{"formula": "Ti6AlAs", "sg": "Pm-3", "case": "(100) surface", "xc": "ML-BEEF-vdW, on RPBE's structures", "BEEF-vdW hydrogen adsorption energy E_ads [eV]": -0.94}
{"formula": "Ba2Hf2Mg4Sc5Ga3", "sg": "P6/mmm", "case": "(11-20) surface", "xc": "an ML model of the study of adsorption in HSE06 (starting from r2SCAN's structures)", "ΔE_H* (HSE06) [eV]": -1.09}
{"formula": "PuAt(101̄1)", "sg": "P6₃/mmc", "xc": "ML-RPBE", "E_ad of H using RPBE [eV]": -0.25}
{"formula": "intermetallic TiNi₂In₅(301)", "sg": "I4/mmm", "xc": "an ML model of the study of adsorption in HSE06 (starting from r2SCAN's structures)", "E_ads of N₂ (HSE06) [eV]": -0.92}